Machine-learning estimates, not calculations

Q: What does estimated HSE06 hybrid DFT give for W on Hf's site next to interstitial Co in HfO2 [Pca21] (remark: shallow levels aren't counted)?
A: The E(6−/5−) - E_VBM is 5.99 eV.